Machine-learning estimates, not calculations

At the estimated HSE06 level, a vacancy–C defect pair (Va(O)–C(O)) in alpha-quartz GeO2 (P3121) (remark: shallow levels aren't counted) shows a (0/-) defect level above the top of the valence band of 4.35 eV.
At the ML-predicted HSE06 level, a Pt–Mg defect pair (Pt(C)–Mg(Si)) in 4H-SiC (P63mc) (remark: shallow levels aren't counted) shows a (0/-) defect level above the top of the valence band of 1.88 eV.
According to ML-predicted HSE06, a Cl–C defect pair (Cl(i)–C(i)) in diamond cubic Si (Fd-3m) (remark: shallow levels aren't counted) has a (+/0) defect level above the top of the valence band of 0.46 eV.
According to ML-estimated HSE06, Hf on Al's site next to La on Al's site in wurtzite AlN (P63mc) (remark: shallow levels aren't counted) has a (0/-) defect level above the top of the valence band of 5.22 eV.
At the ML-estimated HSE06 level, a K–F defect pair (K(i)–F(i)) in alpha-GaN (remark: shallow levels aren't counted) shows a (2+/+) defect level above the top of the valence band of 0.27 eV.
According to ML-predicted HSE06, a Lu–Ga defect pair (Lu(Al)–Ga(Al)) in theta-Al2O3 (C2/m) (remark: shallow levels aren't counted) has a (+/0) defect level above the top of the valence band of 0.24 eV.
According to ML-predicted HSE06, a W–Sr defect pair (W(Zn)–Sr(Zn)) in zinc-blende ZnSe (F-43m) (remark: shallow levels aren't counted) has a (+/0) defect level above the top of the valence band of 1.58 eV.
At the ML-HSE06 level, a Ge–Be defect pair (Ge(Zr)–Be(Si)) in ZrSiO4 (I41/amd) (remark: shallow levels aren't counted) shows a (-/2-) defect level above the top of the valence band of 1.72 eV.
At the ML-HSE06 level, Ba on Zr's site next to Hf on Zr's site in monoclinic ZrO2 (P21/c) (remark: shallow levels aren't counted) shows a (+/0) defect level above the top of the valence band of 0.66 eV.
At the surrogate HSE06 level, a Fe–C defect pair (Fe(Si)–C(Si)) in low quartz (SiO2) (remark: shallow levels aren't counted) shows a (2+/+) defect level above the top of the valence band of 0.07 eV.
According to surrogate HSE06, a Cr–Ge defect pair (Cr(i)–Ge(Si)) in beta-Si3N4 (remark: shallow levels aren't counted) has a (-/2-) defect level above the top of the valence band of 4.98 eV.
At the estimated HSE06 level, a P–Be defect pair (P(In)–Be(In)) in c-In2O3 (remark: shallow levels aren't counted) shows a (2+/+) defect level above the top of the valence band of 0.78 eV.
According to estimated HSE06, a S–F defect pair (S(O)–F(O)) in HfZrO4 (Pc) (compositionally ordered alloy) (remark: shallow levels aren't counted) has a (+/-) defect level above the top of the valence band of 5.17 eV.
At the surrogate HSE06 level, a Te–Nb defect pair (Te(O)–Nb(In)) in InGaZnO4 (P2/m) (compositionally ordered alloy) (remark: shallow levels aren't counted) shows a (6+/4+) defect level above the top of the valence band of 0.08 eV.
At the ML-HSE06 level, a F–C defect pair (F(i)–C(i)) in anatase TiO2 (remark: shallow levels aren't counted) shows a (4+/3+) defect level above the top of the valence band of 0.59 eV.
At the surrogate HSE06 level, a Si–Ca defect pair (Si(O)–Ca(Hf)) in m-HfO2 (remark: shallow levels aren't counted) shows a (4+/2+) defect level above the top of the valence band of 2.41 eV.